C14H15NO3 (P21, no. 4) / ML-r²SCAN+rVV10 / valence-band hole effective mass 10 m₀
Al2O3-Y2O3-HfO2 glass (molar ratio 50.8:18.6:30.5) / ML-r²SCAN+rVV10 (remark: a learned potential made the glass) / formation energy relative to the pure elements -3.5 eV/atom
ordered U2Co2Ga0.5Al0.5 (P2/m, no. 10) / ML-PBEsol+SOC / electrical resistivity at 300 K 123 μΩ·cm
CuAgBaSiTe4 (Cmce, no. 64) / ML-r²SCAN+D4 / estimated E_g 0.6 eV